Within ML-r2SCAN, Cu2MoO3 (Fm-3m) is found to have an estimated VBM–CBM gap of 0.00 eV. Within ML-HSE06, K on Ba's site in BaAg2SnSe4 (I222) (remark: further charges may be stable) is found to have a charge-state transition level (0/1-) referenced to the VBM of 0.02 eV. GaAlSeS (R3m) was studied in ML-r2SCAN, where its total (electronic + ionic) dielectric constant equals 8.0. The (112) surface of Fe4GaB4 (P-4m2) was studied in ML-PBEsol, where its E_surf equals 2.18 J/m^2. sulfur in aluminum at 800 K was studied in ML-r2SCAN, where its free energy of solute segregation to grain boundaries equals -1.03 eV. a-SiO2/(V,Zr)O_x/a-HfO2 (V:Zr = 50:50 in the interlayer) was studied in ML-r2SCAN (remark: a learned potential made the glass; this method failed a lab check; the HfO2 is largely crystalline), where its ΔVt equals -0.164 V. Within ML-HSE06+SOC, the InGaAs (93.75% In)/InAlAs (81.25% In) heterojunction grown on InAs(001) (remark: this method failed a lab check) is found to have a valence band offset E_v(In0.9375Ga0.0625As) − E_v(In0.8125Al0.1875As) of 0.06 eV. Within ML-r²SCAN with HSE06 band edges, a vacancy on the oxygen sublattice (V_O) in SrScAlTiO6 (P2_1) (remark: further charges may be stable) is found to have a charge-state transition level (1+/0) referenced to the VBM of 4.08 eV.